Surrogate-model predictions

formula & space group & system & method & remark & result \\
\hline
monoclinic hafnium(IV) oxide & P21/c & pair made of tellurium on the oxygen site and the fluorine interstitial (Te_O–F_i) & ML-estimated HSE06 hybrid DFT & - & complex binding energy (energy released on pairing) for Te_O (q = -2) + F_i (q = -1) → (Te_O–F_i) (q = -3) 0.6 eV \\
diamond cubic elemental silicon & - & pair made of a substitutional oxygen dopant and the chromium interstitial (O_Si–Cr_i) & surrogate HSE06 hybrid DFT & - & complex binding energy (energy released on pairing) for neutral defects 2.16 eV \\
4H-carborundum & - & pair made of phosphorus on the silicon site and the manganese interstitial (P_Si–Mn_i) & ML-estimated HSE06 hybrid DFT & shallow levels aren't counted & ε(+1/+2) − E_v 1.48 eV \\
β-gallium sesquioxide & C2/m & pair made of hafnium on the gallium site and the potassium interstitial (Hf_Ga–K_i) & ML-predicted HSE06 hybrid DFT & - & complex binding energy (energy released on pairing) for neutral defects -0.34 eV \\
InGaZnO4 (indium gallium zinc oxide) & P2/m & pair made of rhenium on the indium site and the lithium interstitial (Re_In–Li_i), ordered alloy & ML-HSE06 hybrid DFT & - & complex binding energy (energy released on pairing) for Re_In (q = +2) + Li_i (q = +1) → (Re_In–Li_i) (q = +3) -0.6 eV \\
hexagonal boron nitride & - & interstitial strontium diffusion, doubly positive & surrogate r2SCAN meta-GGA & - & migration barrier 0.5 eV \\
alpha-aluminum(III) oxide & R-3c & pair made of phosphorus on the aluminum site and yttrium on the aluminum site (P_Al–Y_Al) & ML-estimated HSE06 hybrid DFT & shallow levels aren't counted & E_c − ε(0/+2) 3.33 eV \\
C (carbon) & Fd-3m & pair made of a substitutional iodine dopant and a substitutional phosphorus dopant (I_C–P_C) & estimated HSE06 hybrid DFT & shallow levels aren't counted & ε(-1/0) − E_v 4.46 eV \\
α-quartz silicon(IV) oxide & P3221 & pair made of carbon on the oxygen site and yttrium on the silicon site (C_O–Y_Si) & estimated HSE06 hybrid DFT & shallow levels aren't counted & ε(-2/-1) − E_v 5.83 eV \\
bixbyite diindium trioxide & Ia-3 & pair made of nitrogen on the oxygen site and the potassium interstitial (N_O–K_i) & ML-HSE06 hybrid DFT & shallow levels aren't counted & E_c − ε(0/+1) 1.15 eV \\